Surrogate-model predictions

θ-Al2O3, one Mn atom in an interstitial position as a nearest neighbour of the Ba_Al substitutional defect / surrogate HSE06 / binding energy when E_F lies at mid-gap: 1.04 eV
β-Ga2O3, W_Ga-Cr_i complex / surrogate HSE06 / binding energy for E_F pinned at the conduction band's bottom: 0.65 eV
rutile GeO2, As on the Ge site next to C at an O site / surrogate HSE06 (remark: shallow levels aren't counted) / +5/+3 ionization level above the VBM: 1 eV
bulk hexagonal BN, first-neighbour pair formed by the Be_B substitutional defect and Sb occupying one B site / ML-estimated HSE06 / binding energy (positive if they attract) (Be_B(-1) + Sb_B(+1) → Be_B–Sb_B(0)): 1.21 eV
alpha-quartz SiO2, Al_Si-N_O complex / surrogate HSE06 (remark: shallow levels aren't counted) / 0/-1 thermodynamic level (from VBM): 3.03 eV
Hf0.5Zr0.5O2 in hafnia's polar orthorhombic form, with Hf and Zr in alternate (001) planes, Al_Zr-Na_i pair / ML-estimated HSE06 / complex binding energy, Al_Zr(-1) + Na_i(0) → Al_Zr–Na_i(-1): 0.65 eV
wurtzite GaN, Fe atom at an interstitial site beside a Be interstitial / ML-estimated HSE06 / charge-conserving binding energy for Be_i(+2) + Fe_i(0) + 2 e⁻ → Be_i–Fe_i(0): 0.6 eV
4H-SiC, vacancy on the silicon site beside bismuth replacing a silicon atom / surrogate HSE06 (remark: shallow levels aren't counted) / distance of the 0/-1 level below the conduction band: 1.34 eV
baddeleyite (ZrO2), germanium atom occupying a zirconium site next to substitutional sulfur on the oxygen sublattice / surrogate HSE06 / neutral binding energy: 1.42 eV
germanium, vacancy of Ge next to interstitial Ni / ML-HSE06 (remark: shallow levels aren't counted) / (-1/-2) level measured from the valence band maximum: 0.36 eV
BeO in P63mc, interstitial Ga atoms [+1], wurtzite / estimated HSE06 / migration barrier: 0.86 eV
silicon, Si at an interstitial site and P at a site normally held by Si side by side / surrogate HSE06 / fixed-charge binding energy for P_Si(+1) + Si_i(+2) → P_Si–Si_i(+3): -0.72 eV
bixbyite In2O3, Cl_O-Ga_In complex / surrogate HSE06 / energy lowering upon pairing, Cl_O(+1) + Ga_In(0) → Cl_O–Ga_In(+1): 0.41 eV
InGaZnO4 in P2/m, Sb on Ga's site next to W on In's site, an ordered alloy / surrogate HSE06 (remark: shallow levels aren't counted) / CBM-referenced depth of ε(+3/+2): 0.11 eV
rhombohedral LaAlO3 in R-3c, W in place of one Al atom paired with a Zr atom occupying an Al site / ML-estimated HSE06 / fixed-charge binding energy (q = +3): -0.17 eV
diamond, nearest-neighbor pair of a vacant C site and Ge at a C site / surrogate HSE06 / neutral-state association energy: 6.32 eV